A machine-learned model estimated all of the following values to approximate the stated functional; they are not calculations or measurements. Some random noise has been added.

Next is the Cu(111)/ilmenite-type ZnTiO3(0001) junction incorporating Mn at a dose of 1.2e15 cm^-2 (remark: not checked against measurements), where ML-estimated r2SCAN puts the work of separation at about 1.8 J/m².
The ML-estimated r2SCAN+rVV10 number for the relaxed film-substrate work of separation of the Au(111)/RuO2(101) (rutile structure) junction incorporating Mg impurities at 7.2e14 cm⁻² (remark: this method has passed no lab check, and failed one on pairs that react) is 1.60 J/m2.
Property: work of separation (relaxed, with the impurity staying on whichever surface gives the lower energy); system: the Ag(001)-on-C49-type TiSi2(111) interface carrying 4.9 atoms/nm² of F (remark: this method has passed no lab check, and failed one on pairs that react); ML-estimated r2SCAN+rVV10 value: 0.9 J/m2.
Modelling the Nb(110)/anti-rutile-type Ti2N(111) interface after the addition of F at an areal density of 9.3 nm^-2 (remark: not checked against measurements) with ML-estimated r2SCAN, one finds that the relaxed film-substrate work of separation is about 0.7 J/m².
Applied to W(110) on NaF(001) (rock salt structure) with 7.2 Si atoms per square nanometre trapped beneath the film (remark: this method failed a lab check: a work of adhesion's change between two substrates), ML-estimated r2SCAN+rVV10 gives the separation energy per unit area (after relaxation, impurity kept on the side that minimizes the energy) as 0.4 J/m².
For Zn(0001) bonded to SiO2(100) (rutile structure) with P at a dose of 7.2e14 cm^-2 in between (remark: not checked against measurements), the interfacial work of separation at the ML-estimated r2SCAN level of theory is 0.16 J/m2.
With exchange and correlation described by ML-estimated r2SCAN, the film-substrate work of separation (including relaxation, with the impurity remaining on the surface where it is more stable) for Ir(001) on Bi2O3(010) (bismite structure) with 9.9e14 atoms/cm² of F trapped beneath the film (remark: not checked against measurements) is about 0.92 J/m².
The ML-estimated r2SCAN value of the interfacial work of separation for a film of Co(0001) on lithiophosphate-type Li3PO4(110) with C at 0.62 monolayer coverage at the interface (remark: not checked against measurements) is about 0.2 J/m2.
